Predictions of a model fitted to DFT for real and hypothetical materials.

ML-r2SCAN meta-GGA gives tetragonal Y2IrPdCu2Al2 in P-4m2, No. 115 a colour parameter L* of 75.5. ML-r2SCAN meta-GGA gives tetragonal Pd2AlSn in P4/mmm, No. 123 a colour parameter L* of 83.9. ML-r2SCAN meta-GGA predicts that cubic Mn2Be3Rh4W3 in Fm-3m, No. 225 has a colour parameter L* of 81.1. ML-r2SCAN meta-GGA gives Hf8C2Se5S5 in P-3 a colour parameter L* of 65.1. ML-r2SCAN meta-GGA gives tetragonal YRh4Al3 in P4/mmm, No. 123 a colour parameter L* of 75.3. ML-r2SCAN meta-GGA gives orthorhombic Ag4Mn2Ga5 in Immm, No. 71 a colour parameter L* of 84.4. ML-r2SCAN meta-GGA predicts that Ca6GaSn in P4/mmm has a colour parameter L* of 79.3. ML-r2SCAN meta-GGA gives monoclinic Er5Mg4Pd2 in C2/m, No. 12 a colour parameter L* of 80.4.